Estimates, from a fitted model

Each compound, then its ML-estimated T_m [kelvins]
Ta₂MnCoO₇ | 1800
hexagonal CrCuNb (P6₃/mmc, #194) | 1500
AgYO₂ | 2000
Pd₃Cr₂S₂ | 1300
Cd₂InVO₆ | 1400
Cs₂Sn(AsSe₃)₂ | 770
GaPFe₅ | 1400
orthorhombic LuSeBr (Pmmn, #59) | 1600
Ag2Ga2GeS2 | 940
NdN5O14 | 530
NaPS₂ | 700
Zn₇Si | 710
SrAl₃CN₅ | 1800
YZr | 1700
CuC4S2N2H6Cl2 | 490
TbPrO₃ | 2400